Machine-learning estimates, not calculations

| compound | method | work of separation [J/m²] |
|---|---|---|
| tetragonal Ga2AsP(100) [zincblende (110)]/tetragonal SnO(001) interface | ML-r2SCAN+rVV10 | 0.5 |